Surrogate-model predictions

Crystal & Method & Remark & Work of separation [J/m²] \\
\hline
Al$_3$Sc(111)/O-terminated delafossite-structured PtCoO$_2$(0001) interface & ML-estimated r2SCAN+rVV10 & this method has passed no lab check, and failed one on pairs that react & 4.34 \\
Nb$_4$AlC$_3$(0001) grown on LaZn$_5$(0001) & ML-estimated r2SCAN+rVV10 & - & 4 \\
P-62m Pd2Si(11-21) on Pm-3m TbMg(111) & ML-estimated r2SCAN+rVV10 & - & 2.85 \\
Rb$_2$O(111) grown on AlN(11$\bar{2}$0) & ML-estimated r2SCAN+rVV10 & - & 0.4 \\
SrH$_2$(100) grown on TlI(010) & ML-estimated r2SCAN+rVV10 & - & 0.43 \\
Ti$_2$C(111) grown on cubic TaN(100) & ML-estimated r2SCAN+rVV10 & - & 3.96 \\
K(110) grown on V$_6$Si$_5$(011) & ML-estimated r2SCAN+rVV10 & - & 0.95 \\
HoMg(110) grown on NbIr(110) & ML-estimated r2SCAN+rVV10 & - & 3.47 \\